The numbers that follow are not calculations or measurements: all are machine-learned estimates of what the specified method would give. Some random noise has been added.

In estimated HSE06, the binding energy E_b (energy released on pairing) for neutral defects associated with Sb on Zn's site next to Si on O's site in wurtzite ZnO (P63mc) is about 2.70 eV.
Applied to the v_O-Na_i associate in ferroelectric orthorhombic hafnium dioxide, estimated HSE06 gives the complex binding energy for neutral pair from neutral constituents (> 0 is attractive) as 1.7 eV.
In the case of a nearest-neighbor Hf_{i}–Mn_{i} pair in ordered Hf0.5Zr0.5O2 (Pc, ordered arrangement of the alloy atoms), the binding energy Eb for neutral defects (positive if bound) from estimated HSE06 is 1.05 eV.
For the dopant-decorated vacancy P3V in diamond cubic Si (Fd-3m) with a single Cu interstitial attached (remark: all defects neutral), the stepwise interstitial binding energy expected from estimated HSE06 is about 3.6 eV.
The short answer is that the estimated HSE06 binding energy of the complex for neutral defects (positive means attraction) for H on O's site next to Nb on Ti's site in anatase TiO2 (I41/amd) is 1.1 eV.
Here the relaxed work of separation (cost per unit area of detaching the film, with the impurity on the more favourable face) for Al3Sc (111) bonded to C49-structured TiSi2 (111) with O at a coverage of 0.62 ML in between (remark: this method has passed no lab check, and failed one on pairs that react) is given by estimated r2SCAN+rVV10 as about 1.0 J/m^2.
Our estimated r2SCAN estimate of the work of separation for the Pt (001)/C54-structured TiSi2 (001) interface with 1.1e15 Zr atoms per square centimetre (remark: not checked against measurements) is about 3.4 J/m^2.
With the estimated r2SCAN functional, the minimum segregation energy (interface minus semiconductor interior, at the most favourable site) for substitutional N on the Si site at the Si (110) face beneath a layer of HfRh3 (remark: an idealized interface) works out to about -3.4 eV.
